Estimated by a model fitted to DFT

| Compound | Symmetry | System | Functional | Remark | Result |
|---|---|---|---|---|---|
| MgO | Fm-3m | 1NN complex of one Cl atom in an interstitial position with a single Li atom replacing Mg | ML-predicted HSE06 | shallow levels aren't counted | thermodynamic charge transition level (+1/0) from the valence band 0.34 eV |
| wurtzite ZnO | P63mc | first-neighbour pair formed by Te at a site normally held by O and Cl at an interstitial site | ML-HSE06 | shallow levels aren't counted | ε(+2/+1) above the valence band maximum 0.1 eV |